1. trigonal ScHfLa2Sn2 (#156): ML-DFT-r2SCAN Debye-averaged speed of sound 2.47 km s⁻¹